Learned estimates of DFT results for real and hypothetical materials (not calculations).

crystal; symmetry; system; method; unrelaxed formation energy E_f [eV]
tetragonal lithium scandium oxide; I41/amd; neutral V_{Li} center, Li-rich; ML-r²SCAN; 5.5